Machine-learning estimates, not calculations

| formula | space group | case | method | remark | result |
|---|---|---|---|---|---|
| 4H-SiC | P63mc | P on Si's site next to Pt on C's site | surrogate HSE06 | - | pair binding energy (positive means attraction) for Fermi energy at mid-gap 0.87 eV |
| 2H-MoS2 | P63/mmc, #194 | interstitial beryllium neighboring a calcium-for-molybdenum substitution | surrogate HSE06 | - | pair binding energy (positive means attraction) for neutral pair from neutral constituents 3.52 eV |
| sapphire (Al2O3) | - | zirconium-for-aluminum substitution neighboring an arsenic-for-oxygen substitution | ML-estimated HSE06 | shallow levels aren't counted | (+/0) CTL above the VBM 2.96 eV |
| monoclinic HfO2 | P21/c | S on O's site next to interstitial Ni | ML-estimated HSE06 | shallow levels aren't counted | (6+/4+) CTL above the VBM 1.02 eV |